Neural-network predictions for known or invented materials

ML-r²SCAN+rVV10 gives Fm-3m Rh(111) on Fm-3m Fe3Si(100) (remark: this method failed a lab check) an interfacial work of separation of 5.1 J/m².
ML-PBEsol predicts that the (112) face of In1 Pd3 Sr4 in No. 25 has an electron work function of 2.9 eV.
ML-HSE06 + spin-orbit coupling gives the junction between AlP and InGaAs (In content 31.25%), coherently strained to (001)-oriented GaP (remark: this method failed a lab check) a valence-band offset (AlP minus In0.3125Ga0.6875As) of -1.4 eV.
ML-r2SCAN gives the (01-11) surface of BaZnAs2O5 in P3221 an E_surf of 0.4 J/m².
ML-HSE06 + spin-orbit coupling gives the junction between AlPSb (Sb content 25%) and InGaAs (In content 18.75%), coherently strained to (001)-oriented GaAs (remark: this method failed a lab check) a valence-band offset (AlP0.75Sb0.25 minus In0.1875Ga0.8125As) of -0.4 eV.
an ML model of the study of a defect (r²SCAN, against HSE06's band edges, with one trapped carrier's self-interaction removed) gives the point defect Sn_Ga in Al7 Ga1 N8 in No. 8 (remark: further charges may be stable) a defect formation energy for a midgap Fermi level, minimized over the allowed atomic chemical potentials of 2.0 eV.
an ML model of a learned potential gives non-crystalline Si–Sr–Al–O–N (32 at.% Si, 3.3 at.% Sr, 1.9 at.% Al, 48.4 at.% O and 14.5 at.% N) a ρ of 2.7 g/cm3.
ML-r²SCAN+rVV10 predicts that the (11-28) face of I1 La2 Ni1 in No. 194 has an E_surf of 0.7 J/m².
ML-r2SCAN predicts that KCaAsO4·8H2O in No. 38 has a clamped-ion permittivity ε∞ computed with the r2SCAN functional of 2.3.
an ML model of a learned potential gives non-crystalline Si–Ti–Sr–O (30.87 at.% Si, 2.01 at.% Ti, 0.67 at.% Sr and 66.44 at.% O) a ρ of 2.2 g/cm3.
ML-r²SCAN, quasi-harmonic to first order gives Bi1 O3 Sc1 in No. 12 a r²SCAN orientation-averaged coefficient of linear thermal expansion at 300 K of 6 ppm/°C.
ML-r2SCAN predicts that Ba1 La1 N1 in No. 123 has a formation energy per atom of -0.8 eV per atom.
ML-r2SCAN gives Ti4OC2 in Cmcm a room-temperature resistivity of 45 μΩ cm.
ML-r²SCAN+rVV10 with HSE06 band edges predicts that SiC(110) (F-43m) with a CsCl-type HoHg(100) overlayer (remark: this method failed a lab check; 4f levels left out) has a φBn of 0.7 eV.
ML-PBEsol + spin-orbit coupling gives B1 Er1 Ir3 in No. 221 a room-temperature resistivity of 28 μΩ cm.
ML-r²SCAN+rVV10 gives amorphous La65Y18Zn17 oxide (remark: a learned potential made the glass) a modulus of elasticity in tension of 82 GPa.
ML-r2SCAN predicts that CaBr2·2H2O in No. 15 (remark: without LO-TO splitting) has a highest optical phonon frequency at Γ of 3675 cm⁻¹.
ML-r²SCAN+rVV10 with HSE06 band edges predicts that Cl on Se's site in BiAl2Se4 in P4/nnc (remark: further charges may be stable) has a (0/+1) charge transition level above the VBM of 2.2 eV.
ML-r2SCAN predicts that the (110) surface of La2Ga13RhO24 in P-1 has a valence band maximum below the vacuum level of 5.4 eV.
ML-r2SCAN gives Al1 Ga3 N4 in No. 156 a high-frequency dielectric constant of 5.1.
ML-r²SCAN+U+rVV10 predicts that Tl2VBr3F in Cm has an effective mass of holes of 13 m0.
ML-r²SCAN+rVV10 with HSE06 band edges predicts that Fm-3m ScSe(100) on Pm-3m ScF3(100) (remark: this method failed a lab check) has a φBn of 1.0 eV.
ML-r²SCAN+rVV10 with HSE06 band edges gives CeO2(110) with an AgMg(110) overlayer a φBn of 0.8 eV.
ML-r²SCAN+D3 predicts that non-crystalline GeAsTe (atomic ratio Ge:As:Te = 39:41:20) (remark: a learned potential made the glass) has a form. energy of 0.1 eV per atom.